Neural-network predictions for possibly hypothetical materials (not calculations)

When Bi2GeO5 in No. 2 is calculated with ML-r²SCAN, the static k value is 34.0.
We ran ML-r2SCAN and r2SCAN+rVV10 on Rb2Sb3 in No. 69 and found that its static k value is 9.5.
When Bi3SbTe6 in No. 11 is calculated with ML-r2SCAN and r2SCAN+rVV10, the static k value is 57.1.
We ran ML-r2SCAN+U and HSE06 on MgCoV4O12 in No. 1 and found that its static k value is 9.2.
When SbPO3 in P21/c is calculated with ML-r2SCAN+rVV10, the static k value is 8.4.
When BaCa3Mn4O12 in No. 156 is calculated with ML-r2SCAN+U, with PBEsol+U's ε∞, the static k value is 56.5.
When SiSb2Mo4Se5S8 in No. 69 is calculated with ML-r2SCAN+U+rVV10 and HSE06, the static k value is 12.2.
When Ca3Ti2Cr2Se4O25 in No. 2 is calculated with ML-r²SCAN, the static k value is 14.4.
We ran ML-r2SCAN+U and HSE06 on Ba3BiFe2O8 in No. 148 and found that its static k value is 25.3.
We ran ML-HSEsol on RhAsS in No. 31 and found that its static k value is 18.3.
When RbTiSe2 in No. 70 is calculated with ML-r2SCAN+rVV10 and HSE06, the static k value is 8.1.
We ran ML-r²SCAN on K3LiP3RhO11 in P6322 and found that its static k value is 7.0.
We ran ML-HSE on KReO4 in I41/a and found that its static k value is 5.33.
We ran ML-r2SCAN+U and HSE06 on Zn4InCu3MoO10 in No. 8 and found that its static k value is 11.3.
When NbSeF3 in No. 13 is calculated with ML-r2SCAN and r2SCAN+rVV10, the static k value is 8.1.
When Ag24VSb7S32 in No. 8 is calculated with ML-r²SCAN, the static k value is 11.2.